Calculated results with some random noise added

According to approximate HSE06, the Li_Ga-P_N complex in wurtzite GaN (remark: Li_Ga–P_N(+4) can rearrange into a lower defect; Li_Ga–P_N(+4) has rearranged away from the named sites; Li_Ga–P_N(+2) can rearrange into a lower defect; Li_Ga–P_N can rearrange into a lower defect) has a +4/+2 transition level relative to the CBM (downward) of 2.66 eV.
According to approximate HSE06, Nb on Hf's site next to Zr on Hf's site in monoclinic HfO2 has a ε(+1/0) measured down from the conduction band edge of 2.26 eV.
At the approximate HSE06 level, the nearest-neighbour configuration of Y substituting for Zr and a single Ca atom replacing Zr in monoclinic ZrO2 in P21/c (remark: the host may rearrange around Ca_Zr–Y_Zr(-1)) shows a transition level below conduction band (-1/-3) of 3.43 eV.
According to approximate HSE06, Si in place of one Al atom next to a V_La vacancy in rhombohedral LaAlO3 (remark: the host may rearrange around Si_Al–v_La(0)) has a depth of the 0/-1 level below the CBM of 3.79 eV.
At the approximate HSE06 level, the calcium vacancy next to an extra, interstitial fluorine atom in fluorite CaF2 shows a transition level below conduction band (0/-1) of 8.15 eV.
At the approximate HSE06 level, a nearest-neighbor pair of a C atom at an interstitial site and Au replacing a Si atom in diamond cubic Si (remark: Au_Si–C_i(-1) can rearrange into a lower defect; Au_Si–C_i can rearrange into a lower defect) shows a depth of the -1/-2 level below the CBM of 0.11 eV.
At the approximate HSE06 level, F on O's site next to a vacancy of Al in α-Al2O3 (remark: F_O–v_Al(+3) can rearrange into a lower defect; the host may rearrange around F_O–v_Al(+3); the host may rearrange around F_O–v_Al(+2)) shows a transition level below conduction band (+3/+2) of 8.25 eV.
According to approximate HSE06, the first-neighbour pair formed by the Zn_Ga substitutional defect and Be at a site normally held by Ga in β-Ga2O3 has a E_C − ε(0/-1) of 2.41 eV.